# Neural-network predictions for real and hypothetical materials (not simulated directly)

Hf3GaP in Pm-3m by ML-r2SCAN -> predicted energy gap 0.0 eV